Machine-learning estimates, not calculations

The (Fe_B–V_As) defect complex in zinc-blende boron arsenide was studied in ML-predicted hybrid DFT (HSE06), where its E_b (Fe_B¹⁻ + V_As⁰ ⇌ (Fe_B-V_As)¹⁻, positive means attraction) equals 2.27 eV.
Within ML-hybrid DFT (HSE06), the (Al_B–Niᵢ) defect complex in hexagonal boron nitride (remark: shallow levels aren't counted) is found to have a (1-/2-) CTL below the CBM of 0.26 eV.